Estimated by a model fitted to DFT

With ML-HSE06 hybrid DFT, we obtain for V_C-Y_Si in 4H-SiC (remark: shallow levels aren't counted) a charge-state transition level (−/2−) referenced to the VBM of 2.86 eV. With ML-estimated HSE06 hybrid DFT, we obtain for Si_Hf-Lu_Hf in HfO2 in Pca2_1, #29 (remark: shallow levels aren't counted) a charge-state transition level (2+/+) referenced to the VBM of 0.42 eV. With estimated HSE06 hybrid DFT, we obtain for C_i-Ga_Al in θ-Al2O3 in C2/m, #12 (remark: shallow levels aren't counted) a charge-state transition level (0/−) referenced to the VBM of 4.73 eV. With ML-estimated HSE06 hybrid DFT, we obtain for Co_i-V_Al in AlN (remark: shallow levels aren't counted) a charge-state transition level (2+/0) referenced to the VBM of 1.35 eV.